Surrogate-model predictions

ML-predicted r²SCAN+rVV10 run on ZrO2(100) [Pca2_1]/TlAgTe(100) [Pnma] junction finished: work of separation = 0.48 J/m²
ML-predicted r²SCAN+rVV10 run on LaMg(110) [Pm-3m]/Pt(100) [Fm-3m] junction finished: work of separation = 4.79 J/m²
ML-predicted r²SCAN+rVV10 run on RuO2(110) [P4_2/mnm]/CuI(110) [F-43m] junction (remark: this method failed a lab check: work of separation) finished: work of separation = 0.56 J/m²
ML-predicted r²SCAN+rVV10 run on Fm-3m LaH2(110) on Pn-3m SiC2N4(110) (remark: this method failed a lab check: work of separation) finished: work of separation = 1.43 J/m²